# Predictions of a model fitted to DFT for possibly hypothetical materials (not calculations)

Task: estimate the ML-r2SCAN result for a neutral As vacancy in Mg24C9As4 (I4/m) (As-rich).
Answer: formation energy 3.9 eV

Q: What does ML-r2SCAN give for Zn2RhY2 (C2/c, #15)?
A: The resistivity at 300 K is 71 μΩ cm.

Q: What does ML-r2SCAN give for Bi and Cu on each other's sites in CuBiOS (P4/nmm, #129) (charge: 0)?
A: The energy to exchange two nearby atoms is 3.4 eV.

Q: What does ML-r2SCAN+rVV10 give for NbAs2(20-1) (C2/m) grown on Ca3Ti2O7(100) (Cmc21) (remark: this method failed a lab check)?
A: The work of separation is 0.7 J/m².

Q: What does ML-HSE06+SOC give for In0.5Al0.5Sb/Hg0.6875Cd0.125Mg0.1875S0.0625Te0.9375 on In0.5625Ga0.4375Sb(001) (remark: this method failed a lab check)?
A: The hole barrier from the first layer into the second is 0.2 eV.

Q: What does ML-r2SCAN+D3 give for a-S21Sb14Se57Si8 (remark: a learned potential made the glass)?
A: The estimated gap without tail states is 1.5 eV.

Q: What does ML-r2SCAN give for KAgTa2O6 (C2/m, #12)?
A: The hole mass is 6 m_e.

Task: estimate the ML-r2SCAN result for amorphous Sr46Ga31Al23 oxynitride with 8% N (remark: a learned potential made the glass).
Answer: estimated gap with tail states 3.0 eV

Task: estimate the ML-r2SCAN with HSE06's shift result for a-Ge25Nb43Se32 (remark: a learned potential made the glass; this method failed a lab check).
Answer: estimated Tauc gap 2.1 eV

Task: estimate the ML-r2SCAN+rVV10 with HSE06 band edges result for the Rh(001)–PbF2(111) interface.
Answer: electron barrier 2.8 eV

Task: estimate the ML-HSE06+SOC result for In0.375Al0.25Ga0.375As/AlAs0.125P0.25Sb0.625 on InP(001) (remark: this method failed a lab check).
Answer: electron barrier from the first layer into the second 0.5 eV

Q: What does ML-r2SCAN with hybrid band edges give for amorphous Nb0.6Si0.4O2.3 on GaSb (remark: a learned potential made the glass; this method failed a lab check)?
A: The electron barrier is 1.1 eV.

Q: What does ML-HSE06 give for a substitutional nitrogen impurity at the tellurium site in MnCuTlTe2 (I-4m2, #119) (remark: further charges may be stable)?
A: The transition level above valence band (0/-1) is 0.0 eV.

Task: estimate the ML-r2SCAN result for CaPoO3 (Pnma, #62).
Answer: mean linear thermal expansion at 300 K 11 ppm/K

Q: What does ML-r2SCAN+rVV10 give for a-Ge22Se31Te47 (remark: a learned potential made the glass)?
A: The formation energy is 0.0 eV/atom.

Q: What does ML-r2SCAN+rVV10 give for a (010) slab of MgCa2O3 (Immm, #71)?
A: The ionization potential is 4.4 eV.

Task: estimate the ML-r2SCAN+rVV10 with HSE06 band edges result for Immm Ti3B4(001) on Fm-3m BaO(100) (remark: this method failed a lab check).
Answer: electron barrier -0.1 eV

Q: What does ML-r2SCAN give for Cu2Ga3Al4ZrHf2 (P4mm, #99)?
A: The shear modulus is 78 GPa.

Task: estimate the ML-HSE06 result for BaTi2KF8 (P-1, #2).
Answer: estimated band gap 1.2 eV

Q: What does ML-r2SCAN give for Sc2TiGeH3 (P-3m1)?
A: The shear modulus is 64 GPa.

Q: What does ML-r2SCAN give for MgSiO3 (P21/c, #14)?
A: The mean lattice thermal conductivity with one isotope of each element at 300 K by the Boltzmann equation in r2SCAN is 9 W/(m K).

Task: estimate the ML-PBEsol result for a (100) slab of tetragonal IrTi.
Answer: work function 4.3 eV

Q: What does ML-r2SCAN give for the neutral tellurium vacancy in Y2TeO6 (C2/c, #15) (Te-rich limit)?
A: The formation energy is 9.8 eV.

Q: What does ML-r2SCAN with HSE06 band edges give for a substitutional lithium impurity at the magnesium site in MgCu2SiTeS3 (Cm, #8) (remark: further charges may be stable)?
A: The transition level above valence band (0/-1) is 0.1 eV.

Q: What does ML-r2SCAN give for a (011) slab of CaGdSiTaO7 (Imma, #74)?
A: The surface energy is 1.3 J/m².

Task: estimate the ML-r2SCAN result for a-SiAlYOxNy (Si:Al:Y = 52:29:19, O:N = 54:46) (remark: a learned potential made the glass).
Answer: static dielectric constant 10

Task: estimate the ML-r2SCAN result for HfBa3O5 (P4/ncc, #130) (remark: without LO-TO splitting).
Answer: highest zone-center phonon frequency 751 cm⁻¹

Task: estimate the ML-r2SCAN result for the neutral sulfur vacancy in Sc8Te3PbS10 (P1, #1) (S-rich limit).
Answer: formation energy 3.8 eV

Task: estimate the ML-r2SCAN+rVV10 result for a-LaSrOxNy (La:Sr = 83:17, O:N = 80:20) (remark: a learned potential made the glass).
Answer: density 5.8 g/cm³

Q: What does ML-r2SCAN+rVV10 give for the Ni(111)–B-terminated NbB2(0001) interface (remark: this method failed a lab check)?
A: The work of separation is 4.5 J/m².

Task: estimate the ML-HSE06 result for Hf2Sr2BaSe7 (I4/mmm, #139).
Answer: electronic permittivity 7.3

Task: estimate the ML-HSE06+SOC result for an In0.25Al0.1875Ga0.5625As/Zn0.5625Mg0.4375S0.75Se0.25 heterostructure, strained to Ge (110) (remark: this method failed a lab check).
Answer: hole barrier from the first layer into the second 1.8 eV